Estimates, from a fitted model

For each compound: ML-estimated band gap [eV]; ML-estimated static relative permittivity; ML-estimated rigidity [GPa]; ML-estimated formation enthalpy [eV/atom]; ML-estimated high-frequency dielectric constant
Ba3AuS4Br: 2.14 10.9 16.6 -1.76 4.8
Pb₀.₉₆Cd₀.₀₄I₂ (P6₃mc, no. 186): 2.45 21.3 6.9 -0.60 7.0
B₂FO₄Tm: 7.12 8.7 73 -3.29 2.9
Ca₀.₉Mg₀.₁F₂: 11.23 7.6 39.0 -4.21 2.1
Cu₀.₉₉Ag₀.₀₁Cl₂: 2.25 6.0 8.3 -0.74 4.2
GdBr₃O₉: 5.09 8.4 18.6 -0.69 3.5
KRb₂RhSe₄: 1.23 8.0 8.6 -0.92 5.0
Na₂CdSiS₄: 3.31 9.0 13.5 -1.10 4.1